Machine-learning estimates, not calculations

According to surrogate r2SCAN+rVV10, the orthorhombic BaAg2(011)/trigonal BiPO4(10-10) interface (remark: this method failed a lab check: work of separation) has a work of separation of 1.4 J/m².
According to surrogate r2SCAN+rVV10, the Ti2N(101)–Fe(110) interface (remark: this method has passed no lab check, and failed one on pairs that react) has a work of separation of 3.4 J/m².
At the surrogate r2SCAN+rVV10 level, the tetragonal RuO2(110)/tetragonal Ti5Se4(100) interface shows a work of separation of 2.4 J/m².
At the surrogate r2SCAN+rVV10 level, the tetragonal TaRu(111)/orthorhombic Pd3S(111) interface shows a work of separation of 4.6 J/m².